Surrogate-model predictions

Task: estimate the estimated r2SCAN+rVV10 result for a film of Sn(110) on Cu₂CdSnTe₄(101) (remark: this method failed a lab check: work of separation).
Answer: work of separation 0.88 J/m²

Task: estimate the estimated r2SCAN+rVV10 result for a film of RuAl(111) on SnO₂(100) (remark: this method failed a lab check: work of separation).
Answer: work of separation 2.23 J/m²